Estimated by a model fitted to DFT

Within surrogate hybrid DFT (HSE06), the Oᵢ-Liᵢ complex in low quartz (SiO₂) is found to have a binding energy (positive if they attract) (between neutral defects) of 4.97 eV.

Within estimated hybrid DFT (HSE06), the Y(Ga)-Sr(Ga) complex in wurtzite GaN (remark: shallow levels aren't counted) is found to have a transition level above valence band (0/-1) of 0.71 eV.

Within ML-estimated hybrid DFT (HSE06), the Nᵢ-Liᵢ complex in m-HfO₂ (remark: shallow levels aren't counted) is found to have a transition level above valence band (+4/+3) of 0.96 eV.

The Si(C)-Mg(Si) complex in 4H-SiC [#186] was studied in ML-estimated hybrid DFT (HSE06) (remark: shallow levels aren't counted), where its transition level above valence band (0/-1) equals 1.39 eV.

Bi on Si's site next to interstitial Fe in diamond cubic Si [Fd-3m] was studied in estimated hybrid DFT (HSE06), where its binding energy (positive if they attract) (Fermi level at mid-gap) equals -0.13 eV.

The Cᵢ-Li(Zr) complex in monoclinic ZrO₂ [#14] was studied in surrogate hybrid DFT (HSE06), where its binding energy (positive if they attract) (Fermi level at the conduction band's bottom) equals -0.78 eV.

Within estimated hybrid DFT (HSE06), the Re(Al)-P(O) complex in theta-Al₂O₃ (remark: shallow levels aren't counted) is found to have a transition level above valence band (+5/+4) of 0.46 eV.

Within estimated hybrid DFT (HSE06), the V(S)-Ga(S) complex in 2H-MoS₂ [#194] (remark: shallow levels aren't counted) is found to have a transition level above valence band (0/-1) of 0.68 eV.